| formula | space group | method | result |
|---|---|---|---|
| strontium magnesium gold germanide (SrMgAuGe$_{2}$) | I$\bar{4}$m2 | ML-DFT (r2SCAN) | elastic tensor component C$_{13}$ 43 GPa |
| TaBSe4 | Pna21 | ML-hybrid DFT (HSE06) | estimated E$_{g}$^dir 1.19 eV |
| Ti2CoGa6 | Cmmm | ML-DFT (r2SCAN) | largest intraband plasma frequency 4.04 eV |
| intermetallic Ca$_{2}$Al$_{6}$Bi | C2/m | ML-DFT (r2SCAN) | Fermi-surface rms average of v$_{F}$ 6.92 ×10⁵ m/s |